Predictions of a model fitted to DFT for real and hypothetical materials:

| Crystal | Theory | Remark | Effective work function (EWF) [eV] |
|---|---|---|---|
| PdTc/a-HfO2 gate stack | ML-DFT-r2SCAN | a learned potential made the glass; this method failed a lab check | 4.41 |